compound, symmetry, case, theory, remark, result
Sr6HfGeP4, I-42d, -, ML-r²SCAN, -, largest longitudinal component of the piezoelectric stress tensor in any direction 0.24 C/m2
BaInBTe4, P4/nbm, -, ML-r2SCAN+rVV10 shifted to the HSE06 gap, -, absorption threshold for vertical transitions at α = 10 μm⁻¹ 2.66 eV
HfFe2Pt7Rh14, P4mm, -, ML-r²SCAN, -, formation energy per atom including spin-orbit coupling -0.23 eV per atom
WB2O6, C2/c, -, ML-HSE06, -, optical anisotropy Δn 0.216
Mg2Ni2In, P4/mbm, -, ML-r²SCAN, -, reflectivity at 650 nm 62.4 %
CaAg2Zn, Pnma, -, ML-r²SCAN, -, position of the lowest plasmon resonance 8.5 eV
Y3MgAl5Se9S4, P-1, at 300 K, ML-r2SCAN+rVV10, -, median phonon mean free path for heat conduction 24.5 nm
NaSc4FeMo2O14, I222, T = 300 K, ML-r2SCAN+U, -, volumetric heat capacity at constant volume 2.69 MJ/(m³ K)
P-3m1 AgScSe2(10-10) on a Fm-3m CaS(100) substrate, -, -, ML-r2SCAN+rVV10 with HSE06 band edges, -, conduction band discontinuity ΔE_c (positive if higher in the film) -1.00 eV
K2TeI2Cl4, I4/m, -, ML-r2SCAN+rVV10, -, widest phononic band gap 27 cm^-1
Ba2AgBiSb3Mo3, P-4m2, -, ML-r2SCAN+rVV10, -, incompressibility K 66 GPa
Mn2SBr2, P-3m1, -, ML-r2SCAN+rVV10, -, energy separation ΔE to the next valence band 0.000 eV
Ca6B4CNCl4, Cmcm, -, ML-r²SCAN, -, second-order elastic constant C13 31 GPa
SrCa2GaSb2P, Imm2, -, ML-r²SCAN, -, energy separation to the next conduction band 0.77 eV
Li5InS4, Pmmn, -, ML-HSE06, -, predicted min. direct gap 3.82 eV
Na2CeO3, C2/m, -, ML-r2SCAN+rVV10 shifted to the HSE06 gap, -, predicted offset of the absorption onset above the band gap 0.108 eV
PrNi2Si2, I4/mmm, -, ML-r²SCAN, -, absorptive part of the interband relative permittivity at 0.5 eV 49
Pd2BiO6, P-1, -, ML-r2SCAN+rVV10, -, S-wave velocity V_S 2.53 km s⁻¹
In2CrVO6, R3, -, ML-r2SCAN+U, -, "volume dependence of the magnetic moment, ∂ln m/∂ln V 0.18"
NiSnO3(10-14), R-3, from the bulk band edges, ML-r2SCAN+U, -, electron affinity 5.03 eV
K4Mg12Pb3O20, Pmc21, -, ML-HSE06, -, optical reflectivity at photon energies below E_g 0.087
Cu3Au(111) in contact with rutile-type MgF2(101), -, -, ML-r2SCAN+rVV10, this method failed a lab check, work of adhesion (limited to the metal's work of cohesion) 0.491 J/m2
Mg8TaInN8, I213, -, ML-r2SCAN shifted to the HSE06 gap, -, predicted offset of the absorption onset above the band gap 0.123 eV
LaCrO4F(001), C2/m, from the bulk band edges, ML-HSE06, -, electron affinity 5.41 eV
Ti2V9SnPt4, P4/mmm, -, ML-r²SCAN, -, modulus of elasticity 232 GPa
LaNiCuSi2, I-4m2, -, ML-r²SCAN, -, largest spin magnetic moment in an atom-centered sphere 0.34 μB
SrAl2Si2O8, P-3c1, -, ML-r²SCAN, -, predicted ∂E_g/∂(ln V) -4.27 eV
CrMnCoSi, F-43m, -, ML-r²SCAN, -, absorptive part of the interband relative permittivity at 0.5 eV 24.1
Y2ScGa9, P4/mmm, -, ML-r²SCAN, -, average interband ε₂ between 800 and 2500 nm 33.0
CrRh5As, P4/mmm, -, ML-r²SCAN, -, ρλ 10.4 ×10⁻¹⁶ Ω m²
Mg15Hg5Te16S4, P-1, -, ML-r2SCAN+rVV10, -, hole effective mass along c 2.73 m_e
SrCuAu4Zn2, R-3m, -, ML-r²SCAN, -, B/G 3.50